Approximate values from a learned model for known or invented materials (not calculations)

At the ML-DFT (r2SCAN) level, a ZnHf(100) slab (Pm-3m) shows a surface energy σ of 2.11 J m⁻².
According to ML-DFT (r2SCAN), Cu5In4Cd2TlHfSe13 (P-1) has a ΔH_f of -0.62 eV per atom.
According to ML-DFT (r2SCAN), ZrMn2Si2 (P4/mbm) has a ħω_p of 2.81 eV.
According to ML-hybrid DFT (HSE06), Sr3MgSe12 (P1) has a predicted bandgap energy of 1.47 eV.
At the ML-DFT (r2SCAN) level, oxygen in aluminum at 750 K shows a free energy of grain boundary segregation of -0.30 eV.
At the ML-r²SCAN+rVV10 level, a Ga7InBa12As16(10-10) slab (P3_121) shows an ionization energy of 3.21 eV.
At the ML-DFT (r2SCAN) level, Pt2Ag20Sc3Hf3 (P2) shows a predicted bandgap energy of 0.00 eV.
According to ML-DFT (r2SCAN), Ru3GaGe2 (P-3m1) has a ħω_p of 6.00 eV.